Machine-learning estimates, not calculations

Task: estimate the ML-estimated r2SCAN+rVV10 result for LaRh(010) (Cmcm) with a LaZn5(10-10) (P6/mmm) overlayer.
Answer: ideal work of separation (W_sep) 2.15 J/m2

Task: estimate the ML-estimated r2SCAN+rVV10 result for P21/c Ca3WO6(010) on Pnma LaScO3(001).
Answer: ideal work of separation (W_sep) 2.62 J/m2

Q: What does ML-estimated r2SCAN+rVV10 give for Rh(111)/TiSi2(111) (C49 type) (remark: this method has passed no lab check, and failed one on pairs that react)?
A: The separation work is 4.7 J/m2.

Q: What does ML-estimated r2SCAN+rVV10 give for Sr2Ru3O10(10-1) (C2/m) with a LaCd(110) (Pm-3m) overlayer?
A: The ideal work of separation (W_sep) is 4.75 J/m2.